Values estimated by a neural network for known or invented materials (not calculations).

Within ML-r2SCAN, Ca<sub>2</sub>MgZn<sub>3</sub>Si<sub>4</sub> (calcium magnesium zinc silicide) (No. 115) is found to have a shear modulus of 40.7 GPa.
a-Sr<sub>0.7</sub>Ge<sub>0.3</sub>O<sub>1.3</sub> on top of GaN was studied in ML-r2SCAN with hybrid band edges (remark: a learned potential made the glass; this method failed a lab check), where its electron barrier equals 1.40 eV.
Within ML-r2SCAN+rVV10, Bi5 Br4 I4 La3 S8 (No. 35) is found to have a bulk modulus of 26.5 GPa.
Mo<sub>5</sub>N<sub>24</sub> (molybdenum nitride) (No. 217) was studied in ML-r2SCAN, where its bulk modulus equals 38.2 GPa.